- Sb(0001) on ZnWO4(010) (wolframite structure): ML-r²SCAN+rVV10 with HSE06 band edges n-type SBH 0.86 eV
- Pt3Sn(111) on MgF2(100) (rutile structure): ML-r²SCAN+rVV10 with HSE06 band edges n-type SBH 3.07 eV
- Pb(111) bonded to fluorite-type BaF2(111): ML-r²SCAN+rVV10 with HSE06 band edges n-type SBH 3.37 eV
- Ba(110) bonded to berlinite-type AlPO4(10−12): ML-r²SCAN+rVV10 with HSE06 band edges n-type SBH 1.61 eV